# Surrogate-model predictions (not simulated directly)

We ran ML-HSE06 on a learned potential's paths on interstitial thorium diffusion in scheelite-type ThGeO₄ (ion charge: 4, path: the easiest) and found that its diffusion barrier is 2.19 eV.

We ran ML-r²SCAN on a learned potential's paths on Rh migration by the interstitial mechanism in Y2P4Ir3Ru2Rh5W2 (space group Pmmn) (path: the easiest) and found that its diffusion barrier is 0.92 eV.

When interstitial barium diffusion in orthorhombic KBaNbS₄ (space group Pnma, #62) (ion charge: 1, path: the easiest) is calculated with ML-HSE06 on a learned potential's paths, the diffusion barrier is 0.48 eV.

We ran ML-r²SCAN on a learned potential's paths on Va_O migration in trigonal ZrSi₂O₆ (space group P3̄1m, #162) (ion charge: -2, path: the easiest) and found that its diffusion barrier is 1.44 eV.

When Va_Ba migration in orthorhombic BaGe₄O₉ (space group Pmmn, #59) (ion charge: 2, path: the easiest) is calculated with ML-r²SCAN on a learned potential's paths, the diffusion barrier is 1.38 eV.

When Nb migration by the vacancy mechanism in Nb5Sb4 (space group P4132) (path: the easiest) is calculated with ML-r²SCAN on a learned potential's paths, the diffusion barrier is 2.23 eV.

When Va_Be migration in orthorhombic BeHfN₂ (space group Pna2₁, #33) (ion charge: 2, path: the easiest) is calculated with ML-HSE06 on a learned potential's paths, the diffusion barrier is 1.59 eV.

We ran ML-r²SCAN on a learned potential's paths on Va_Si migration in orthorhombic NaMnSi₂ (space group Cmcm, #63) (path: the easiest) and found that its diffusion barrier is 0.55 eV.

We ran ML-r²SCAN on a learned potential's paths on interstitial oxygen diffusion in monoclinic Si₂OS₃ (space group C2, #5) (ion charge: 1, path: the easiest) and found that its diffusion barrier is 0.87 eV.

We ran ML-r²SCAN on a learned potential's paths on Sc migration by the vacancy mechanism in Sc6WO12 (space group R-3) (charge: 3, path: the easiest) and found that its diffusion barrier is 2.33 eV.

We ran ML-r²SCAN on a learned potential's paths on Fe migration by the interstitial mechanism in FePdBN (space group P1) (path: the easiest) and found that its diffusion barrier is 0.92 eV.

We ran ML-r²SCAN on a learned potential's paths on Va_O migration in cubic Tb₂Ru₂O₇ (space group Fd3̄m, #227) (ion charge: -2, path: the easiest) and found that its diffusion barrier is 0.75 eV.

We ran ML-HSE06 on a learned potential's paths on S migration by the vacancy mechanism in SrTa2S6 (space group Pbam) (charge: -2, path: the easiest) and found that its diffusion barrier is 0.69 eV.

We ran ML-HSE06 on a learned potential's paths on Va_Ni migration in tetragonal NiBi₂SnN₄ (space group I4̄2m, #121) (ion charge: 2, path: the easiest) and found that its diffusion barrier is 1.83 eV.

When interstitial indium diffusion in orthorhombic In₄P₂Te₃ (space group Imm2, #44) (ion charge: 3, path: the easiest) is calculated with ML-r²SCAN on a learned potential's paths, the diffusion barrier is 0.63 eV.

We ran ML-HSE06 on a learned potential's paths on Cu migration by the vacancy mechanism in Zr2Ti7Cu4O22 (space group P2) (charge: 2, path: the easiest) and found that its diffusion barrier is 1.38 eV.

We ran ML-r²SCAN on a learned potential's paths on Va_Cr migration in hexagonal Cr₂O₂ (space group P6₃/mmc, #194) (ion charge: 1, path: the easiest) and found that its diffusion barrier is 1.22 eV.

We ran ML-r²SCAN on a learned potential's paths on Va_Al migration in hexagonal Al (space group P6/mmm, #191) (path: the easiest) and found that its diffusion barrier is 0.57 eV.

When Va_O migration in orthorhombic BaCuO₂ (space group Cmcm, #63) (ion charge: -2, path: the easiest) is calculated with ML-r²SCAN on a learned potential's paths, the diffusion barrier is 1.10 eV.

We ran ML-r²SCAN on a learned potential's paths on Va_Ni migration in monoclinic HfMg₃Mn₂Ni₆ (space group C2/m, #12) (path: the easiest) and found that its diffusion barrier is 1.27 eV.

We ran ML-HSE06 on a learned potential's paths on interstitial tellurium diffusion in cubic Mg₃Zn₂₈HgTe₃₂ (space group F4̄3m, #216) (path: the easiest) and found that its diffusion barrier is 0.29 eV.

When Va_Mn migration in orthorhombic Sc₁₀Mn₂C₉ (space group Cmmm, #65) (path: the easiest) is calculated with ML-r²SCAN on a learned potential's paths, the diffusion barrier is 2.89 eV.

We ran ML-r²SCAN+rVV10 on a learned potential's paths on Va_Al migration in orthorhombic Ta₃Ir₄Al₂Sb₃ (space group Fmm2, #42) (ion charge: -2, path: the easiest) and found that its diffusion barrier is 2.05 eV.

When Be migration by the interstitial mechanism in SrBe2P2 (space group P1) (charge: 3, path: the easiest) is calculated with ML-r²SCAN on a learned potential's paths, the diffusion barrier is 0.66 eV.

When Va_Mn migration in hexagonal Mn₆Ga₅ (space group P6₃/mmc, #194) (path: the easiest) is calculated with ML-r²SCAN on a learned potential's paths, the diffusion barrier is 0.99 eV.

When interstitial potassium diffusion in orthorhombic K₂ZnPo₂ (space group Ibam, #72) (path: the easiest) is calculated with ML-r²SCAN+rVV10 on a learned potential's paths, the diffusion barrier is 0.15 eV.

We ran ML-r²SCAN on a learned potential's paths on Be migration by the vacancy mechanism in Zr3Be3N (space group Fd-3m) (path: the easiest) and found that its diffusion barrier is 1.36 eV.

We ran ML-HSE06 on a learned potential's paths on Va_Sr migration in orthorhombic BaSr₇Mn₆O₂₀ (space group Aea2, #41) (ion charge: 2, path: the easiest) and found that its diffusion barrier is 2.75 eV.

We ran ML-r²SCAN on a learned potential's paths on Va_O migration in orthorhombic CuZn₃O₃ (space group Pmm2, #25) (path: the easiest) and found that its diffusion barrier is 1.13 eV.

We ran ML-r²SCAN+rVV10 on a learned potential's paths on Br migration by the vacancy mechanism in AmSBr (space group P4/nmm) (path: the easiest) and found that its diffusion barrier is 0.65 eV.

When interstitial germanium diffusion in tetragonal PrFe₂Ge₂ (space group I4/mmm, #139) (path: the easiest) is calculated with ML-r²SCAN on a learned potential's paths, the diffusion barrier is 0.47 eV.

When K migration by the vacancy mechanism in KVO3 (space group Pma2) (charge: 3, path: the easiest) is calculated with ML-HSE06 on a learned potential's paths, the diffusion barrier is 0.70 eV.